Output of a DFT surrogate (not first-principles results)

ML-r2SCAN meta-GGA gives orthorhombic CaLaGe$_{2}$ (space group Amm2) (remark: without LO-TO splitting) a top optical phonon of 209 cm-1.
ML-r2SCAN+rVV10 predicts that orthorhombic KCuHfSeS$_{2}$ (space group Cmcm) (remark: without LO-TO splitting) has a top optical phonon of 315 cm-1.
ML-r2SCAN meta-GGA gives Mg2Ta2O7 (space group P21/c) a static permittivity of 20.
ML-r2SCAN+rVV10 with HSE06 band edges predicts that a film of Pt(111) on rock salt-type LiCl(001) has an electron barrier of 4.8 eV.
ML-r2SCAN+rVV10 with HSE06 band edges gives a film of Pt$_{3}$Sn(111) on orthorhombic perovskite-type LaGaO$_{3}$(010) an electron barrier of 3.3 eV.
ML-r2SCAN meta-GGA predicts that monoclinic Sr$_{24}$Cr$_{7}$TeO$_{48}$ (space group Cm) has a shear modulus of 25 GPa.
ML-r2SCAN+rVV10 predicts that hexagonal LaAg$_{3}$(CN)$_{6}$·3H$_{2}$O (space group P6$_{3}$/mcm) has a mean electron mass of 0.6 m_e.
ML-r2SCAN+rVV10 predicts that the GeSe monolayer/Cd(10$\bar{1}$0) interface has a unrelaxed work of separation of 0.5 J/m².